Predictions of a model fitted to DFT for materials that may not exist

monoclinic O2SZn3 (space group Cc) | ML-DD-r2SCANH with spin-orbit coupling | lowest direct band-to-band transition energy minus band gap in DD-r2SCANH 0.000 eV